Throughout this document, values are a machine-learned model's estimates of what the named functional would produce, not calculations or measurements. Some random noise has been added.

For one silver atom in an interstitial position held at a vacancy whose nearest neighbours include one N in diamond cubic elemental silicon (Fd-3m), the estimated HSE06 interstitial binding energy (relative to the existing neutral cluster and a distant neutral interstitial, positive if bound) is 4.6 eV.
Applied to a P–As defect pair (P_O–As_O) in cassiterite (O₂Sn), estimated HSE06 gives the binding energy (positive if they attract) (between neutral defects) as 1.0 eV.
In the estimated r2SCAN description of the silver interstitial where a-Nb2O5 meets Si(001) (remark: an idealized interface; a learned potential made the glass), the segregation energy (dopant energy at the best interface site minus that inside the semiconductor) is about -2.27 eV.
Estimated HSE06 | Hf_Si–P_Si in diamond cubic elemental silicon | binding energy (positive if they attract) (between neutral defects) | about 1.1 eV
This section concerns Sr on Al's site next to interstitial W in rhombohedral LaAlO3 (R-3c), whose pair binding energy (neutral pair from neutral constituents, isolated defects minus complex) in estimated HSE06 is 4.66 eV.
According to estimated HSE06, the binding energy (positive if they attract) (between neutral defects) for Ru at the Zn position neighboring Ti at the Zn position in zinc-blende ZnTe equals 0.72 eV.
Modelling the N-Zr pair (N_i–Zr_i) in 4H-silicon carbide with estimated HSE06, one finds that the binding energy (positive if they attract) (between neutral defects) is 3.7 eV.
If you need the binding energy of the complex (neutral pair from neutral constituents, positive = bound) for a vacancy of Si next to Ag on Si's site in zinc-blende SiGe (F-43m, an ordered alloy), estimated HSE06 gives about 1.6 eV.
Estimated HSE06 puts the complex binding energy (neutral defects, positive means attraction) for a defect pair of a vanadium-on-germanium substitution and a tungsten-on-silicon substitution in zinc-blende Si0.5Ge0.5 (F-43m, alloy in an ordered configuration) at 2.4 eV.
The value we adopt for the estimated HSE06 association energy (neutral pair from neutral constituents, > 0 is attractive) of Ca on Zr's site next to Y on Si's site in ZrSiO4 (I41/amd) is about 0.8 eV.
In the case of a film of Sb(0001) on Mo-ended Mo3Si(001) (A15 type) with 9.5e14 oxygen atoms per square centimetre at the interface (remark: this method has passed no lab check, and failed one on pairs that react), the separation energy per unit area (after relaxation, impurity kept on the side that minimizes the energy) from estimated r2SCAN+rVV10 is 0.58 J m⁻².
Note that the estimated r2SCAN dopant segregation energy for the GdSi2 (ThSi2 type)/Si(001) interface with a substitutional antimony atom (remark: an idealized interface) is about -1.1 eV.
The table lists the estimated HSE06 association energy for neutral defects (positive = bound) for interstitial Li complexed with interstitial Na (Li$_\text{i}$–Na$_\text{i}$) in beta-Si$_{3}$N$_{4}$ as 1.5 eV.
At the estimated HSE06 level, the overall cluster binding energy (all species neutral, positive when more stable than the fully separated parts) for a complex of one vacancy and four Se on adjoining lattice sites in diamond cubic silicon (Fd-3m, no. 227) is 10.4 eV.
In this work, the pairing energy for neutral defects (energy cost of separating the pair) for a substitutional chromium atom neighboring copper in an interstitial position in diamond cubic elemental silicon at the estimated HSE06 level is 2.6 eV.
Result for the niobium interstitial at the interface between a-Al0.6Nd0.4O1.5 and Si(001) (remark: an idealized interface; a learned potential made the glass), estimated r2SCAN level, segregation energy per atom (most stable interface position minus a position inside the semiconductor): -0.88 eV.
This section concerns a single boron interstitial at the interface of Si(110) with an overlayer of NiGe (MnP type) (remark: an idealized interface), whose segregation energy (dopant energy at the best interface site minus that inside the semiconductor) in estimated r2SCAN is -3.10 eV.
We consider indium on a host lattice site in the interfacial region of Nb3Sn (relaxed from COD 1523423)/Si(001) (remark: an idealized interface), for which the estimated r2SCAN interface segregation energy is about -1.3 eV.
